Surrogate-model predictions

Crystal; Symmetry; Case; Theory; Remark; Result
ZnSe; -; Ti-Ge pair (TiZn–GeZn); surrogate HSE06; shallow levels aren't counted; (3+/4+) charge transition level below the CBM 2.2 eV
monoclinic ZrO2; P21/c, no. 14; Sn-Sc pair (SnZr–ScZr); surrogate HSE06; shallow levels aren't counted; (1-/0) charge transition level below the CBM 4.54 eV
diamond cubic Si; Fd-3m; Se on Si's site next to interstitial Na; surrogate HSE06; shallow levels aren't counted; (0/1+) charge transition level below the CBM 0.08 eV
A-type La2O3; -; Se-As pair (SeO–AsO); ML-HSE06; shallow levels aren't counted; (1-/0) charge transition level below the CBM 2.4 eV
β-Ga2O3; C2/m; Ag on Ga's site next to interstitial H; ML-predicted HSE06; shallow levels aren't counted; (1+/2+) charge transition level below the CBM 3.94 eV
monoclinic InGaZnO4; P2/m, no. 10; Li-Cd pair (LiZn–CdZn), atomically ordered alloy; ML-predicted HSE06; shallow levels aren't counted; (1-/0) charge transition level below the CBM 2.29 eV
Cu2O; Pn-3m; B on Cu's site next to interstitial Ni; estimated HSE06; shallow levels aren't counted; (1+/2+) charge transition level below the CBM 1.38 eV
ZnO; -; Sn-S pair (SnZn–SO); ML-estimated HSE06; shallow levels aren't counted; (1+/2+) charge transition level below the CBM 0.16 eV
HfSiO4; I41/amd; F on O's site next to Ga on Si's site; ML-predicted HSE06; shallow levels aren't counted; (2-/0) charge transition level below the CBM 1.38 eV
InP; -; Fe-Be pair (FeIn–BeIn); surrogate HSE06; shallow levels aren't counted; (1-/0) charge transition level below the CBM 1.14 eV
alpha-quartz SiO2; P3221; interstitial Cr next to interstitial Na; estimated HSE06; shallow levels aren't counted; (1+/2+) charge transition level below the CBM 4.32 eV
BN; F-43m; F on N's site next to W on B's site; estimated HSE06; shallow levels aren't counted; (2-/1-) charge transition level below the CBM 0.37 eV
2H-MoS2; P63/mmc; As on Mo's site next to P on S's site; estimated HSE06; shallow levels aren't counted; (2-/1-) charge transition level below the CBM 0.47 eV
2H-WS2; P63/mmc, no. 194; vacancy-Zr pair (VW–ZrW); surrogate HSE06; shallow levels aren't counted; (2-/1-) charge transition level below the CBM 0.86 eV
wurtzite GaN; P63mc; S on N's site next to a vacancy of N; ML-predicted HSE06; shallow levels aren't counted; (1+/2+) charge transition level below the CBM 0.77 eV
cubic diamond (C); -; C-Bi pair (C_i–Bi_C); surrogate HSE06; shallow levels aren't counted; (1-/0) charge transition level below the CBM 1.76 eV
c-In2O3; -; Be-Ba pair (BeIn–BaIn); ML-HSE06; shallow levels aren't counted; (0/1+) charge transition level below the CBM 1.83 eV
cubic CaF2; Fm-3m, no. 225; Be-Sc pair (Be_i–Sc_Ca); estimated HSE06; shallow levels aren't counted; (0/1+) charge transition level below the CBM 1.12 eV
alpha-Al2O3; R-3c; Se on O's site next to a vacancy of Al; surrogate HSE06; shallow levels aren't counted; (2+/3+) charge transition level below the CBM 6.93 eV
GaAs; -; Ti-N pair (TiGa–NAs); ML-HSE06; shallow levels aren't counted; (1-/0) charge transition level below the CBM 0.03 eV